Surrogate-model predictions for possibly hypothetical materials:

ML-HSE06 run on Mg5Zn4O9 (space group C2/m) finished: predicted band gap Eg = 4.41 eV
ML-HSE06 run on Ce4CuO9 (space group Fmmm) finished: total (electronic + ionic) dielectric constant = 30.0
ML-r²SCAN run on CoNiGe4 (space group P4/mmm) finished: modulus of rigidity = 54 GPa
ML-r2SCAN with HSE06 band edges run on AlGaN2(000-1)/molybdenum mononitride interface (remark: this method failed a lab check) finished: electron injection barrier = 2.50 eV
ML-r2SCAN with HSE06 band edges run on Cd5OS4 (space group I-4m2), Cu on Cd's site, in the growth that favours it most (remark: further charges may be stable) finished: formation energy with the Fermi level at midgap = 1.02 eV
ML-HSE06 + spin-orbit coupling run on Si0.03125Ge0.96875/Si0.8125Ge0.1875 on Si0.875Ge0.125(001) (remark: this method failed a lab check) finished: valence-band offset (first layer minus the second layer) = 0.82 eV
an ML model of a dielectric-dependent hybrid + spin-orbit coupling run on K0.5Na0.5TaO3/LaAl0.75Lu0.25O3 heterojunction, (001) orientation, at the in-plane lattice constant of LaScO3 (remark: this method failed a lab check) finished: valence-band offset (first layer minus the second layer) = -0.20 eV
ML-r2SCAN+rVV10 run on amorphous Se46Te29W25 (remark: a learned potential made the glass) finished: mass density ρm = 6.41 g cm⁻³
ML-r²SCAN run on YMo6S8 (space group R-3) finished: predicted band gap Eg = 0.00 eV
ML-HSE06 run on BaNdGaO4 (space group P212121), V on Ga's site (remark: further charges may be stable; 4f levels left out) finished: (+/0) CTL above the VBM = 3.44 eV
ML-r²SCAN run on Cu2Sc2Se5 (space group Pna21), neutral V_Sc, at the Sc-rich extreme finished: defect formation energy = 6.46 eV
ML-r²SCAN run on amorphous SiO2–HfO2 dielectric stack incorporating a layer of Po–Lu–O with cation fractions of 75% Po and 25% Lu (remark: a learned potential made the glass; this method failed a lab check; the HfO2 is largely crystalline) finished: shift in threshold voltage = -0.772 V
ML-HSE06 run on Y3NS3 (space group Pnma), (210) surface, from the bulk band edges finished: VBM depth below vacuum = 5.62 eV
ML-r2SCAN+rVV10, from the Fermi surface run on Sn2SbSe6 (space group C2/m) finished: mean plasma energy ħω_p = 1.96 eV
ML-r2SCAN+rVV10 run on calcium(111) in contact with scheelite-structured hafnium germanate (001) (remark: this method failed a lab check) finished: interfacial cleavage energy = 2.13 J/m²
ML-r²SCAN run on HfMoSn (space group I4/mmm), (301) surface finished: work function = 4.37 eV
ML-r2SCAN+rVV10 with HSE06 band edges run on MoSSe monolayer (S side down) supported on rhodium(110) (remark: this method failed a lab check) finished: electron injection barrier = 0.71 eV
ML-HSE06 + spin-orbit coupling run on ZnSTe (Te fraction 0.875)/ZnCdSe (Zn fraction 0.5) heterojunction, (110) orientation, at the in-plane lattice constant of InP (remark: this method failed a lab check) finished: conduction-band offset (second layer minus the first layer) = -1.07 eV
ML-r²SCAN run on Ba2Au4InGa3 (space group P-4m2), (001) surface plane finished: E_ads(F) from r2SCAN = -2.36 eV
ML-r2SCAN with HSE06 band edges run on Ba2LaAg5S6 (space group C2/m), Na on Ba's site (remark: further charges may be stable) finished: acceptor ionization energy (0/−) = 0.03 eV
ML-r²SCAN run on NaC6O2Br4 (space group P21/c), (001) surface plane, from the bulk band edges finished: VBM depth below vacuum = 5.79 eV
ML-r2SCAN+rVV10 run on Zn22CdIn6Te29 (space group Cmcm), (010) surface, from the bulk band edges finished: VBM depth below vacuum = 4.78 eV
ML-r2SCAN+rVV10 run on cobalt sulfarsenide (010) [Pca21] with a FeNi(101) [P4/mmm] overlayer (remark: this method failed a lab check) finished: work of separation (WoS) = 2.42 J/m²
ML-HSE06 + spin-orbit coupling run on Al0.8125Ga0.1875P0.75Sb0.25/In0.75Al0.25P on AlAs0.875Sb0.125(001) (remark: this method failed a lab check) finished: conduction-band offset (second layer minus the first layer) = 0.20 eV